formula	space group	system	functional	E_f [eV]
CrRhTiO₆	P4₂nm, no. 102	neutral point defect Va(O), O-rich	ML-DFT (r2SCAN)	2.44
Sr₃NiRu₂O₉	P6₃/mmc, no. 194	neutral point defect Va(O), O-rich	ML-DFT (r2SCAN)	3.44
PtNb₂O₆	C2/c, no. 15	neutral point defect Va(Pt), Pt-rich	ML-DFT (r2SCAN)	0.13
NaLiAl₃SbTe₄	P1, no. 1	neutral point defect Va(Te), Te-rich	ML-r2SCAN+rVV10	2.91